Task: estimate the ML-DFT (r2SCAN) result for Li2Sr4Al2Ta2ON8 in P21/c.
Answer: effective mass of holes 2.59 mₑ

Task: estimate the ML-DFT (r2SCAN) result for Cr3FeO8Se2 in No. 62.
Answer: effective mass of holes 17.3 mₑ

Task: estimate the ML-r2SCAN+rVV10 result for C10H8CdP6S2 in No. 64.
Answer: effective mass of holes 2.71 mₑ

Q: What does ML-r2SCAN+rVV10 give for SnSr2Te4 in No. 40?
A: The effective mass of holes is 0.91 mₑ.

Task: estimate the ML-r2SCAN+rVV10 result for B10H16N4Se3 in P21.
Answer: effective mass of holes 5.8 mₑ

Q: What does ML-r2SCAN+rVV10 give for BiRb2S4Y in No. 10?
A: The effective mass of holes is 0.90 mₑ.

Q: What does ML-r2SCAN+rVV10 give for Rb3Ba2PaTeSe11 in P-1?
A: The effective mass of holes is 2.54 mₑ.

Q: What does ML-DFT (r2SCAN) give for F6InNiRb in No. 149?
A: The effective mass of holes is 38 mₑ.

Task: estimate the ML-r2SCAN+U result for Co3F19Li4Zr2 in No. 1.
Answer: effective mass of holes 48 mₑ

Task: estimate the ML-DFT (r2SCAN) result for In4Nb2O16PaTa in No. 65.
Answer: effective mass of holes 2.03 mₑ

Q: What does ML-DFT (r2SCAN) give for Mg2Ga2Bi2P2S5 in R3m?
A: The effective mass of holes is 0.63 mₑ.

Q: What does ML-r2SCAN+rVV10 give for Cs2GdS4Tl in No. 164?
A: The effective mass of holes is 1.60 mₑ.

Task: estimate the ML-DFT (r2SCAN) result for Ba3CuPtO6 in C2/c.
Answer: effective mass of holes 6.0 mₑ

Q: What does ML-DFT (r2SCAN) give for Pu2Te7Th2 in No. 227?
A: The effective mass of holes is 1.84 mₑ.

Task: estimate the ML-DFT (r2SCAN) result for F7LiTl4 in No. 1.
Answer: effective mass of holes 3.22 mₑ

Task: estimate the ML-r2SCAN+rVV10 result for AsCd3I3 in No. 6.
Answer: effective mass of holes 0.55 mₑ